Within ML-r2SCAN meta-GGA, the (113) surface of RhCu2Ge5 (P4/mmm) is found to have a work function of 4.5 eV.

Within ML-r2SCAN meta-GGA, the Tc3Mn6Y2LaGe6(116) surface (I-4m2) is found to have a work function of 3.9 eV.

Within ML-r2SCAN meta-GGA, the Zn2NbAs(100) surface (P4_2/mmc) is found to have a work function of 4.4 eV.

the Ru2Pd9Fe2In9(100) surface (P2_1/c) was studied in ML-r2SCAN meta-GGA, where its work function equals 4.5 eV.